Estimates for ideal, clean interfaces

With estimated r2SCAN+rVV10, we obtain for I41/amd Sn(110) on P6/mmm ThNi2(10-10) a work of separation of 3.63 J/m².

Calculations on a hexagonal Zn (10-10)/tetragonal CuBSe2 (101) junction with estimated r2SCAN+rVV10 (remark: this method failed a lab check: work of separation) yield a work of separation of 1.12 J/m².

With estimated r2SCAN+rVV10, we obtain for a CsCl-type PrCd (111)/fluorite CaF2 (110) junction (remark: this method failed a lab check: work of separation) a work of separation of 0.81 J/m².

With estimated r2SCAN+rVV10, we obtain for a post-perovskite CaPtO3 (110)/orthorhombic NdGaO3 (100) junction a work of separation of 3.15 J/m².

Calculations on a hexagonal Sc5Si3 (0001)/hexagonal La (0001) junction with estimated r2SCAN+rVV10 yield a work of separation of 2.51 J/m².

With estimated r2SCAN+rVV10, we obtain for an anti-ThCr2Si2-type Gd2BiO2 (103)/cubic La (100) junction a work of separation of 2.01 J/m².

With estimated r2SCAN+rVV10, we obtain for a B20 PdGa (100)/1T-PdTe2 (0001) junction a work of separation of 1.24 J/m².

With estimated r2SCAN+rVV10, we obtain for a hexagonal TaS2 (0001)/bcc Cr (111) junction a work of separation of 2.6 J/m².

With estimated r2SCAN+rVV10, we obtain for a tetragonal Mo3B2 (100)/cubic CsBr (100) junction (remark: this method failed a lab check: work of separation) a work of separation of 0.93 J/m².

With estimated r2SCAN+rVV10, we obtain for a tetragonal Nb4O5 (101)/hexagonal SrPd5 (10-10) junction a work of separation of 2.75 J/m².

Calculations on a half-Heusler ZrCoBi (110)/orthorhombic TlF (100) junction with estimated r2SCAN+rVV10 yield a work of separation of 0.48 J/m².

Calculations on a TaN (10-10) (P-62m)/tetragonal CuAl2 (101) junction with estimated r2SCAN+rVV10 yield a work of separation of 3.12 J/m².

Calculations on an orthorhombic YCuS2 (100)/hexagonal WSe2 (0001) junction with estimated r2SCAN+rVV10 yield a work of separation of 0.27 J/m².

Calculations on R-3m PtCoO2(0001) on Imm2 Cu2GeTe3(101) with estimated r2SCAN+rVV10 yield a work of separation of 3.16 J/m².

Calculations on a rock-salt InTe (110)/cubic FeRh (110) junction with estimated r2SCAN+rVV10 yield a work of separation of 2.02 J/m².

Calculations on a tetragonal FeNi (100)/cubic Ir3Ge7 (110) junction with estimated r2SCAN+rVV10 yield a work of separation of 3.22 J/m².

With estimated r2SCAN+rVV10, we obtain for a cubic Ir (111)/antifluorite Na2Te (110) junction (remark: this method failed a lab check: work of separation) a work of separation of 1.36 J/m².

With estimated r2SCAN+rVV10, we obtain for a cubic LaTe (100)/cubic ScPt3 (100) junction a work of separation of 2.7 J/m².

Calculations on an orthorhombic Y4C5 (010)/hexagonal Mg (0001) junction with estimated r2SCAN+rVV10 yield a work of separation of 1.72 J/m².

Calculations on a tetragonal CuGaSe2 (103)/trigonal La2O2Se (01-11) junction with estimated r2SCAN+rVV10 yield a work of separation of 0.57 J/m².

With estimated r2SCAN+rVV10, we obtain for a cubic CdS (111)B/trigonal Nd2O2Se (0001) junction a work of separation of 0.82 J/m².

Calculations on a rhombohedral InSe (0001)/hexagonal AlN (0001)A junction with estimated r2SCAN+rVV10 yield a work of separation of 0.32 J/m².

With estimated r2SCAN+rVV10, we obtain for a cubic Nb3Ge (111)/hexagonal TaSi2 (0001) junction a work of separation of 3.91 J/m².

Calculations on a hcp Tl (10-11)/hexagonal Pd2Si (10-10) junction with estimated r2SCAN+rVV10 yield a work of separation of 1.87 J/m².

Calculations on F-43m InP(100) on C2/c MgGeO3(110) with estimated r2SCAN+rVV10 yield a work of separation of 0.59 J/m².

With estimated r2SCAN+rVV10, we obtain for Pm-3m TbMg(111) on P6222 TaGe2(10-11) a work of separation of 2.82 J/m².

With estimated r2SCAN+rVV10, we obtain for a fcc Pd (100)/TiO2 (112) (I4_1/amd) junction (remark: this method failed a lab check: work of separation) a work of separation of 1.04 J/m².

Calculations on a hexagonal BeO (11-20)/half-Heusler ThNiSn (110) junction with estimated r2SCAN+rVV10 yield a work of separation of 0.72 J/m².

With estimated r2SCAN+rVV10, we obtain for a cubic MgAg (100)/cubic Li2Te (111) junction (remark: this method failed a lab check: work of separation) a work of separation of 0.61 J/m².

With estimated r2SCAN+rVV10, we obtain for a rhombohedral Y2C (0001)/monoclinic MoO2 (10-1) junction a work of separation of 3.08 J/m².

With estimated r2SCAN+rVV10, we obtain for a WC-type ZrTe (10-10)/tetragonal Ti5Te4 (100) junction a work of separation of 0.38 J/m².

Calculations on an orthorhombic IrGe (001)/hexagonal PdTe (10-10) junction with estimated r2SCAN+rVV10 yield a work of separation of 2.1 J/m².